Estimates, from a fitted model

Table. ML-estimated band-gap energy [eV].
CdAsO3, 3.62
SnH4I2O10, 3.70
CFN, 8.54
GaAs0.96Sb0.04, 1.26
Cr2GeO4, 2.33
Gd2BaO4, 4.92
Mg3InAg7Sn3S14, 2.10
CuEuNaS3, 1.20